Rough figures, taken from calculations and perturbed at random.

Turning to a FeSi(100)/Ca4P2O(001) stack, the approximate r2SCAN+rVV10 with HSE06 band edges Ev(FeSi) - Ev(Ca4P2O) amounts to about 0.8 eV.
The approximate r2SCAN+rVV10 with HSE06 band edges number for the Ev(PbSe) - Ev(Fe2O3) of a PbSe(111)/Fe2O3(0001) stack is about 1.85 eV.
For an AlInP2(001) [zincblende (100)]/YCuS2(100) stack, the Ev(AlInP2) - Ev(YCuS2) expected from approximate r2SCAN+rVV10 with HSE06 band edges is 0.9 eV.
For a cubic CdS(110)/Ba2PdF6(100) stack, the Ev(CdS) - Ev(Ba2PdF6) expected from approximate r2SCAN+rVV10 with HSE06 band edges is 1.7 eV.
As for a ZrOS(110)/ZnGa2O4(110) stack, the Ev(ZrOS) - Ev(ZnGa2O4) with approximate r2SCAN+rVV10 with HSE06 band edges comes out at 1.67 eV.
With the approximate r2SCAN+rVV10 with HSE06 band edges functional, the Ev(RuAs2) - Ev(AgCoO2) for a RuAs2(010)/AgCoO2(10-14) stack works out to about 0.01 eV.
At the approximate r2SCAN+rVV10 with HSE06 band edges level, the Ev(LiTaO3) - Ev(CaO) for a LiTaO3(11-20)/CaO(100) stack is about -1.71 eV.
Approximate r2SCAN+rVV10 with HSE06 band edges | a cubic GaN(110)/HfS3(001) stack | Ev(GaN) - Ev(HfS3) | 0.7 eV
In the approximate r2SCAN+rVV10 with HSE06 band edges description of a Ca2GeO4(100)/SrMg2As2(10-11) stack, the Ev(Ca2GeO4) - Ev(SrMg2As2) is about -3.4 eV.
Question: For a PdP2O6(010)/NbRuSb(110) stack, what is the Ev(PdP2O6) - Ev(NbRuSb) in approximate r2SCAN+rVV10 with HSE06 band edges? Answer: -1.06 eV.
Within the approximate r2SCAN+rVV10 with HSE06 band edges approximation, the Ev(AgInSe2) - Ev(Si) for an AgInSe2(101)/Si(110) stack takes the value -0.15 eV.
Approximate r2SCAN+rVV10 with HSE06 band edges predicts the Ev(CdSe) - Ev(Pb2OClF) for P63mc CdSe(11-20) on Cmme Pb2OClF(001) to be 1.33 eV.
Checked the approximate r2SCAN+rVV10 with HSE06 band edges Ev(Y2O3) - Ev(ZrO2) for Ia-3 Y2O3(110) on Pca21 ZrO2(110) and got -0.1 eV.
Our approximate r2SCAN+rVV10 with HSE06 band edges estimate of the Ev(CaF2) - Ev(SrBi2O4) for a CaF2(110)/SrBi2O4(100) stack is about -3.9 eV.
According to approximate r2SCAN+rVV10 with HSE06 band edges, the Ev(Rh2O3) - Ev(HfO2) for a Rh2O3(001)/tetragonal HfO2(100) stack equals 0.2 eV.
For the Ev(InGaO3) - Ev(CuInO2) of an InGaO3(10-10)/CuInO2(01-12) stack, approximate r2SCAN+rVV10 with HSE06 band edges yields -1.98 eV.
Property: Ev(NaLuS2) - Ev(SnO); system: a NaLuS2(10-14)/SnO(001) stack; approximate r2SCAN+rVV10 with HSE06 band edges value: about -0.7 eV.
